Estimates for ideal, clean interfaces

estimated r2SCAN+rVV10 run on Cr5B3(001) (I4/mcm) covered by HfB12(100) (Fm-3m) finished: work of separation = 6.31 J/m²
estimated r2SCAN+rVV10 run on F-43m TiCoSb(110) on I-42d CuInSe2(101) finished: work of separation = 1.44 J/m²